# Estimates from a network trained on simulations for known or invented materials (not simulated directly)

NiAl2O4 (P4122), at 300 K
functional: ML-r2SCAN+U
lattice thermal conductivity (c): 38 W/(m K)